Learned estimates of DFT results for possibly hypothetical materials (not simulated directly)

[ML-r2SCAN] BiIn/a-ZrO2 (remark: a learned potential made the glass): work of separation with slabs frozen at the interface geometry = 0.41 J/m²
[ML-r2SCAN] lithium metathioborate (I-42d, no. 122): m_e* = 0.42 m_0
[ML-r2SCAN+U+rVV10] Rb2NaV4CuBr14 (P-3m1, no. 164): ΔE_f = -1.27 eV/atom
[ML-r2SCAN+rVV10] bilayer LaBr3 (remark: this method failed a lab check): work of separation = 0.286 J/m²
[ML-r2SCAN] hafnium (P63/mmc, no. 194), dilute Mn solute: enthalpy of solution from the pure element = 0.42 eV
[ML-r2SCAN] La3Au2N (Cmcm, no. 63): bulk modulus K = 69 GPa
[ML-r2SCAN+rVV10] Ru(0001) on N-ended Ta2N(0001) (ε-Fe2N structure) (remark: this method failed a lab check): work of separation = 3.07 J/m²
[an ML model of a dielectric-dependent hybrid+SOC] PbTiO3–Sr0.5Ba0.5HfO3 heterointerface on a (001) CaTiO3 substrate (remark: this method failed a lab check): ΔE_c (second layer relative to the first layer) = 2.02 eV
[ML-r2SCAN+rVV10] YMg3Ni (P21/m, no. 11): predicted energy gap = 0.00 eV
[an ML model of a dielectric-dependent hybrid+SOC] Bi0.5La0.5AlO3–LaAlO3 heterointerface on a (001) PbZr0.25Ti0.75O3 substrate (remark: this method failed a lab check): ΔE_c (second layer relative to the first layer) = 0.98 eV
[ML-r2SCAN+D3] AlGeTeS glass (atomic ratio Al:Ge:Te:S = 5:21:59:15) (remark: a learned potential made the glass): predicted bandgap without tail states = 1.07 eV
[ML-r2SCAN] Sr4IrO6 (R-3c, no. 167) (remark: without LO-TO splitting): highest phonon wavenumber at q = 0 (without LO–TO splitting) = 574 cm^-1